Estimates, from a fitted model

For each compound: ML-estimated bulk modulus [GPa]; ML-estimated mean atomic volume [Å³]
ICl0.06F4.94 is 12.6 16.1
Nb2Si is 193 16.3
Yb3NbBr4O5 is 49.6 18.9
RbBa4SrHoF14 is 57 17.7
SiTe is 31.6 27
V0.86Fe0.14 is 180 13.3
SrNd2Si2Te4Se4 is 39.5 29
ReRuCuFe (#194) is 243 13.0
Cd7FeH4S2N3O2 is 65 14.8
TiV2O7 is 58 15.2
LuMgCo4 is 125 14.4
Br0.97Fe0.03 is 8.6 34
GeS2O5 is 21.2 15.0
CdIn3GeP5 is 73 24
NaTbSe2 is 40.7 26
Cu0.85Co0.15 is 146 11.7
Er3ZnP11 is 73 19.3
GaCrSb3 (#57) is 68 23
Zr4N5 is 212 11.0
Co3Ni3P7 is 170 12.2
LaMgO3 is 140 12.2
Sm2TiSn2O9 is 170 12.7
Eu2NF (#227) is 78 18.4
Hf(SO4)2 is 88 11.5
Li4TlCr5Se10 is 53 19.5
BaLi2MgV2O8 is 73 12.5
Zn0.5Fe0.5Se is 53 22
C2O3 is 12.9 12.3
BaSr9Mn6CrO25 is 108 13.1
Nb5Ge4 is 178 16.5
Fe71Sn29 is 105 14.3
Sr(FeN3)4 is 76 12.4